Estimates, from a fitted model

Columns: ML-estimated band-gap energy [electronvolts]; ML-estimated highest optical phonon frequency [meV]
Rb₂CdSiS₄ (#31) = 3.43 69
Zn₀.₇₅Co₀.₂₅O (#186) = 3.09 74
Nd₃TlSiS₇ (#173) = 2.57 65
CsAg₂Br₃ = 3.57 21
B₀.₀₆Fe₀.₉₄HO₂ = 2.39 280
Na₉Al₂P₄As = 1.61 51
Sr₁₀Ge₁₆B₆O₅₁ = 5.27 140
Zn₀.₈Cd₀.₂H₂O₂ = 4.35 400